{"compound": "crystalline Hf3AlC4 on an a-HfO2 substrate, with 7 interfacial O atoms per nm²", "method": "ML-r2SCAN meta-GGA", "remark": "a learned potential made the glass; this method failed a lab check", "effective work function [eV]": 3.91}
{"compound": "Al3Ir on an a-HfO2 substrate, with 2 interfacial O atoms per nm²", "method": "ML-r2SCAN meta-GGA", "remark": "a learned potential made the glass; this method failed a lab check", "effective work function [eV]": 3.56}
{"compound": "PbSr on amorphous Al2O3", "method": "ML-r2SCAN meta-GGA", "remark": "a learned potential made the glass; this method failed a lab check", "effective work function [eV]": 3.31}
{"compound": "largely disordered RhLa on an a-Al2O3 substrate", "method": "ML-r2SCAN meta-GGA", "remark": "a learned potential made the glass; this method failed a lab check", "effective work function [eV]": 3.27}
{"compound": "crystalline NbO on an a-Al2O3 substrate, with 7 interfacial O atoms per nm²", "method": "ML-r2SCAN meta-GGA", "remark": "a learned potential made the glass; this method failed a lab check", "effective work function [eV]": 5.41}
{"compound": "Nb3Al on an a-ZrO2 substrate, with 7 interfacial O atoms per nm²", "method": "ML-r2SCAN meta-GGA", "remark": "a learned potential made the glass; this method failed a lab check", "effective work function [eV]": 4.02}
{"compound": "largely disordered Tl on an a-HfO2 substrate", "method": "ML-r2SCAN meta-GGA", "remark": "a learned potential made the glass; this method failed a lab check", "effective work function [eV]": 3.89}
{"compound": "crystalline Hf3Ti on an a-Al2O3 substrate, with 7 interfacial O atoms per nm²", "method": "ML-r2SCAN meta-GGA", "remark": "a learned potential made the glass; this method failed a lab check", "effective work function [eV]": 3.42}